Zr2IrPt3Si4 [P-4m2] by ML-DFT (r2SCAN) → colour CIELAB (L*) 76.4
Ba3GeV4O14 [Pnma] by ML-hybrid DFT (HSE06) → predicted band gap with spin-orbit coupling 3.61 eV
Ge5Mn4Rh [P4/mmm] by ML-DFT (r2SCAN) → resistivity times mean free path 17.2 ×10⁻¹⁶ Ω m²
Ba4In2Au [R-3m] by ML-DFT (r2SCAN) (remark: probably metallic, and in good metals electrons carry most of the heat) → minimum lattice thermal conductivity 0.225 W/(m K)
Sr6Si2NH [P21/c] by ML-r2SCAN+rVV10 shifted to the HSE06 gap → onset of direct absorption at 1 per μm 1.21 eV
C49 HfGe2(010) on orthorhombic CaB2O4(001) by ML-r2SCAN+rVV10 → interface dipole 1.66 eV
Ba2La2Ag2Te3S3 [P213] by ML-r2SCAN+rVV10 and r2SCAN → largest clamped film e31f 0.171 C/m²
Hf4AlN2 [Cmcm] by ML-DFT (r2SCAN) → lowest plasma frequency 2.36 eV
RbTl2In3F12 [R-3m] by ML-DFT (r2SCAN) → hole density of states mass 21.4 m_e
La3Cr2Ga6 [Pmmn] by ML-DFT (r2SCAN) → hydrostatic bulk modulus 67 GPa
BaPd2 [Fd-3m] by ML-DFT (r2SCAN) → vibrational free energy (298 K) -59 meV/atom
tetragonal AlGaAs2(112) [zincblende (110)] on cubic Ge(100), coincidence cell 2 by ML-r2SCAN+rVV10 with HSE06 band edges → conduction offset (film less substrate) 0.20 eV